Approximate values: calculated results with some random noise added.

In the approximate r2SCAN meta-GGA description of diffusion of O-site C via O vacancies in rutile SnO₂ (P4₂/mnm, q = 0, unpaired electrons: 2) (remark: At the lowest form or the saddle a carrier is only weakly bound, and spreads over much of the supercell), the top of the highest hop in which the guest moves is 1.68 eV.
Using approximate r2SCAN meta-GGA, we find that the top of the highest hop in which the guest moves for diffusion of S-site Cl via S vacancies in zinc-blende ZnS (F4̄3m, q = +3) (remark: The guest and the vacancy have formal charges of one sign, so they may repel, and be kept together only by the definition) is about 0.82 eV.
Estimated top of the highest hop in which the guest moves for diffusion of Ga-site Zn via Ga vacancies in As1 Ga1 (q = -4) (remark: The guest and the vacancy have formal charges of one sign, so they may repel, and be kept together only by the definition) (approximate r2SCAN meta-GGA): 1.9 eV.
Q: What is the approximate r2SCAN meta-GGA top of the highest hop in which the guest moves for diffusion of Ga-site In via Ga vacancies in β-Ga₂O₃ (C2/m, q = -3) (remark: The r2SCAN search in the smaller supercell gave a path whose top lies 0.4 eV above this path's highest saddle in that same cell)? A: 1.6 eV.
Using approximate r2SCAN meta-GGA, we find that the top of the highest hop in which the guest moves for diffusion of Ni-site Pt via Ni vacancies in Ni is 1.42 eV.
